Properties predicted by machine learning for known or invented materials (not simulated directly).

We ran ML-r2SCAN+rVV10 with HSE06 band edges on cubic InP(100) grown on cubic ZnTe(100) and found that its valence offset (film less substrate) is -0.44 eV.
We ran ML-r2SCAN+rVV10 with HSE06 band edges on Pm-3m CsHgF3(100) on Ia-3 Lu2O3(100) and found that its valence offset (film less substrate) is -0.38 eV.
We ran ML-r2SCAN+rVV10 with HSE06 band edges on F-43m BN(110) on P21/c La2SiO5(10-1) and found that its valence offset (film less substrate) is 0.67 eV.
We ran ML-r2SCAN+rVV10 with HSE06 band edges on tetragonal LaOF(100) grown on tetragonal AlInP2(100) [zincblende (110)] and found that its valence offset (film less substrate) is -2.93 eV.
We ran ML-r2SCAN+rVV10 with HSE06 band edges on cubic CaF2(111) grown on orthorhombic Si2N2O(110) and found that its valence offset (film less substrate) is -3.39 eV.
We ran ML-r2SCAN+rVV10 with HSE06 band edges on P-4m2 AlInAs2(001) [zincblende (100)] on F-43m CdTe(110) and found that its valence offset (film less substrate) is 0.31 eV.
We ran ML-r2SCAN+rVV10 with HSE06 band edges on tetragonal YVO4(100) grown on rhombohedral LiCoO2(10-14) and found that its valence offset (film less substrate) is -1.77 eV.
When orthorhombic BaCu4S3(010) grown on tetragonal MgSb2O6(001), fit 2 is calculated with ML-r2SCAN+rVV10 with HSE06 band edges, the valence offset (film less substrate) is 2.19 eV.